Machine-learning estimates, not calculations

Within surrogate HSE06, C on O's site next to interstitial Be in monoclinic HfO2 (remark: shallow levels aren't counted) is found to have a +6/+2 transition level relative to the CBM (downward) of 3.46 eV.